# Values estimated by a neural network for materials that may not exist (not simulated directly)

Ta4NbSn3 [I4/mcm] by ML-r2SCAN meta-GGA => elastic stiffness constant C44 61.8 GPa
Cu2Ni9Ag [P4/mmm] by ML-r2SCAN meta-GGA => elastic stiffness constant C44 118.3 GPa
Nb2GaMn3 [P63/mmc] by ML-r2SCAN meta-GGA => elastic stiffness constant C44 91.2 GPa
Ga1 Hf1 Sc2 [P4/mmm, #123] by ML-r2SCAN meta-GGA => elastic stiffness constant C44 71.1 GPa
ZrMoSb4 [Cm] by ML-r2SCAN meta-GGA => elastic stiffness constant C44 75.6 GPa
Y2Nb9V3S16 [R-3] by ML-r2SCAN meta-GGA => elastic stiffness constant C44 67.7 GPa
Mn (elemental manganese) [Im-3m, #229] by ML-r2SCAN meta-GGA => elastic stiffness constant C44 82.4 GPa
O3 Rb1 Sb1 [Pnn2, #34] by ML-r2SCAN meta-GGA => elastic stiffness constant C44 33.7 GPa
Co4 Fe3 Mg3 Pt9 Rh2 [P-6m2, #187] by ML-r2SCAN meta-GGA => elastic stiffness constant C44 71.7 GPa
As2 Ga2 Sc5 [Cmce, #64] by ML-r2SCAN meta-GGA => elastic stiffness constant C44 46.1 GPa
Cu2ZrSn [P4/mbm] by ML-r2SCAN meta-GGA => elastic stiffness constant C44 66.1 GPa
As2 Cu2 Fe5 O10 Y2 [P-6m2, #187] by ML-r2SCAN meta-GGA => elastic stiffness constant C44 21.5 GPa
Zn8TeS7 [F-43m] by ML-r2SCAN meta-GGA => elastic stiffness constant C44 48.4 GPa
Cu1 O5 Te1 Ti1 [P2_1/c, #14] by ML-r2SCAN+rVV10 => elastic stiffness constant C44 45.3 GPa
Ho2 Y3 Zn3 [Immm, #71] by ML-r2SCAN meta-GGA => elastic stiffness constant C44 38.7 GPa
Nb6 Ru7 [R-3m, #166] by ML-r2SCAN meta-GGA => elastic stiffness constant C44 62.1 GPa
Al1 Ni4 Y1 [F-43m, #216] by ML-r2SCAN meta-GGA => elastic stiffness constant C44 65.6 GPa
Ag1 Ba2 In7 [P-4m2, #115] by ML-r2SCAN meta-GGA => elastic stiffness constant C44 18.9 GPa
Rh4Sn5Cu [P4/mmm] by ML-r2SCAN meta-GGA => elastic stiffness constant C44 38.4 GPa
Ga2Y4Pt2B [I4/mmm] by ML-r2SCAN meta-GGA => elastic stiffness constant C44 33.7 GPa
Ba2 Ga1 N1 Si1 [P2_1/m, #11] by ML-r2SCAN+rVV10 => elastic stiffness constant C44 26.4 GPa
Ba3 Ca6 Mg12 Pt1 Ru1 [Immm, #71] by ML-r2SCAN meta-GGA => elastic stiffness constant C44 14.3 GPa
Gd1 O6 Os1 Sr2 [P2_1/c, #14] by ML-r2SCAN and HSE06 => elastic stiffness constant C44 65.1 GPa
Pd5 Si1 Zr1 [P4/mmm, #123] by ML-r2SCAN meta-GGA => elastic stiffness constant C44 66.7 GPa